# A fitted model's guesses

crystal & symmetry & system & theory & remark & result \\
\hline
SrMg2As2 & P-3m1 & Sr on Mg's site, in the growth that favours it most & ML-r²SCAN with HSE06 band edges & further charges may be stable & formation energy (E_F = E_g/2) 1.03 eV \\
Sr6Pb12(OH)4S15Br2 & C2/m & - & ML-r2SCAN & - & clamped-ion permittivity ε_∞ computed with the r2SCAN functional 7.14 \\
Sr6NiB2O12 & C2/m & - & ML-r²SCAN+U and PBEsol+U & - & high-frequency dielectric constant ε_∞ 6.07 \\
Sr2NiWO6 (strontium nickel tungstate) & Fm-3m & - & ML-r²SCAN+U & - & average linear thermal expansion coefficient at 300 K 10.0 ppm/°C \\
SnPdF4 & I41/a & - & ML-r²SCAN+U and HSE06 & - & static dielectric constant 20.8 \\
cubic ScNiBi(110)/rhombohedral CdCl2(0001) & - & - & ML-r²SCAN+rVV10 & this method failed a lab check & work of separation 0.35 J/m^2 \\
Sr7W4O19 & C2/m & Nb on W's site & an ML model of the study of a defect (r²SCAN, against HSE06's band edges) & further charges may be stable & ΔE_f of the defect at midgap under optimal growth conditions for its formation 0.60 eV \\
Cs3LiZn3Cu2Te5S & Pna21 & (100) surface plane & ML-r2SCAN & - & VBM depth below vacuum 3.44 eV \\
VPt & R-3m & neutral V vacancy, V-rich & ML-r2SCAN & - & formation energy 2.42 eV \\
Sr6Sn2NF & Fm-3m & - & ML-r2SCAN & - & m_e* 0.119 m₀ \\
CsCuZnTe2 & Pnma & - & ML-r2SCAN & - & modulus of rigidity 14.6 GPa \\
CaSO4 & Cmcm & Li on Ca's site & ML-r²SCAN with HSE06 band edges & further charges may be stable & (0/-) defect level above the top of the valence band 1.69 eV \\
Y2Zn5Ga & Cmcm & (023) surface plane & ML-PBEsol & - & workfunction 3.89 eV \\
Ca3BiAs & Pmmn & at 300 K & ML-r²SCAN+rVV10 & - & isotopically pure κ_ph 1.15 W/m-K \\
SrIr3 & R-3m & - & ML-r2SCAN & - & modulus of rigidity 50 GPa \\
SrLa3Y2Cu6Ni3 & Cmcm & - & ML-r2SCAN & - & formation energy from the elements -0.20 eV atom⁻¹ \\
tetragonal ZrO2(001) with a cubic NaBr(100) overlayer & - & - & ML-r²SCAN+rVV10 with HSE06 band edges & - & valence band offset of NaBr with respect to ZrO2 1.46 eV \\
fcc Rh(111)/tetragonal LaCuOSe(101) & - & - & ML-r²SCAN+rVV10 & this method failed a lab check & work of separation 1.74 J/m^2 \\
amorphous Ba55Ge28Se13P4 & - & - & ML-r2SCAN & a learned potential made the glass & static relative permittivity ε_r 19.0 \\
GaAlTiO5 & Amm2 & - & ML-r2SCAN & - & high-frequency dielectric constant ε_∞ 4.09 \\
MnAu2Sn3 & C2221 & - & ML-r2SCAN & - & plasma energy 3.94 eV \\
Hg6H7N3O2 & Immm & - & ML-r²SCAN+rVV10 & - & m_e* 0.37 m₀ \\
ZrOs2 on AlN(000-1) & - & - & ML-r²SCAN with HSE06 band edges & this method failed a lab check & n-type Schottky barrier height 1.49 eV \\
ordered ZnSe0.25S0.75 & R3m & (0001) surface plane, from the bulk band edges & ML-HSE06 & - & VBM depth below vacuum 6.42 eV \\
amorphous SiO2-HfO2-La2O3 (24 mol% HfO2 and 9.3 mol% La2O3, balance SiO2) & - & - & ML-r²SCAN+rVV10 & a learned potential made the glass & E_form -3.27 eV atom⁻¹ \\
Gd3GaAsS & P-3m1 & (11-20) surface plane & an ML model of the study of adsorption in HSE06 (starting from r²SCAN's structures) & - & adsorption energy E_ads of H at the HSE06 level -0.68 eV \\
hexagonal ZrB2(0001)/tetragonal CuInSe2(110), lattice match 2 & - & - & ML-r²SCAN+rVV10 & this method failed a lab check & work of separation 2.85 J/m^2 \\
CsFe7Ir12O36(O2) & P1 & - & ML-r2SCAN & - & formation energy from the elements -1.08 eV atom⁻¹ \\
CdCl2 & Ibam & (110) surface & ML-r²SCAN+rVV10 & - & VBM depth below vacuum 8.05 eV \\
SrGeO3/KxNa1−xNbO3 (x = 0.5) heterojunction on Ba0.5Sr0.5TiO3(001) & - & - & an ML model of a dielectric-dependent hybrid with spin–orbit coupling & this method failed a lab check & valence band offset of SrGeO3 with respect to K0.5Na0.5NbO3 0.16 eV \\
Ta3Ge2 & P4/mbm & (111) surface plane & ML-r2SCAN & - & workfunction 4.46 eV \\
SrAs & P-62m & Ge-on-As substitution (Ge_As), in the growth that favours it most & ML-r²SCAN+rVV10 with HSE06 band edges & further charges may be stable & formation energy (E_F = E_g/2) 1.41 eV \\